Estimated by a model fitted to DFT

CsCl-type YbPd (110)/monoclinic CuAl (001) interface
functional: surrogate r2SCAN+rVV10
interfacial work of separation: 2.44 J/m^2

orthorhombic Cu3Sn (100)/full-Heusler Co2FeAl (110) interface
functional: surrogate r2SCAN+rVV10
interfacial work of separation: 3.31 J/m^2

Sn (100) in contact with BN (110) (zinc blende structure)
functional: surrogate r2SCAN+rVV10
remark: this method failed its lab check
interfacial work of separation: 0.54 J/m^2

I-42d CuInSe2(101) on Fm-3m CsF(110)
functional: surrogate r2SCAN+rVV10
interfacial work of separation: 0.42 J/m^2

MAX-phase V2GaC (0001)/SiO2 (100) (I-42d) interface
functional: surrogate r2SCAN+rVV10
remark: this method failed a lab check: work of separation
interfacial work of separation: 3.02 J/m^2

cubic NiAl (110)/tetragonal Cu2HgSiTe4 (110) interface
functional: surrogate r2SCAN+rVV10
remark: this method failed a lab check: work of separation
interfacial work of separation: 1.04 J/m^2

P63/mmc TaS2(0001) on P63/mmc Nd(0001)
functional: surrogate r2SCAN+rVV10
interfacial work of separation: 2.55 J/m^2

tetragonal La2O2Te (101)/trigonal BaMg2As2 (0001) interface
functional: surrogate r2SCAN+rVV10
interfacial work of separation: 0.9 J/m^2